We used a machine-learned model to estimate what the named method would give for every value below; these are not calculations or measurements. Some random noise has been added.

For a single S atom replacing Ge placed at the GdSi (FeB type)-on-Ge(001) interface (remark: an idealized interface), the surrogate r2SCAN best-site segregation energy (interface minus semiconductor interior) is about -7.1 eV.
Result for the Hf2Pd/Si(001) interface with a single Fe interstitial (remark: an idealized interface), surrogate r2SCAN level, segregation energy (final minus initial energy as the dopant leaves the semiconductor interior for the best interface site): about -3.08 eV.
Surrogate r2SCAN | the Fe interstitial at the interface between WGe2 and Ge(111) (remark: an idealized interface) | dopant segregation energy (best interface site relative to the semiconductor interior, negative if the interface is preferred) | -2.3 eV
Using surrogate r2SCAN, we find that the bulk-to-interface segregation energy for the Sn_Ge substitutional defect placed at the NiSi2-on-Ge(110) interface (remark: an idealized interface) is -0.3 eV.
